A fitted model's guesses for possibly hypothetical materials:

Calculations on amorphous S43Te41Ge16 with ML-r2SCAN+rVV10 (remark: a learned potential made the glass) yield a Young modulus of 17.0 GPa.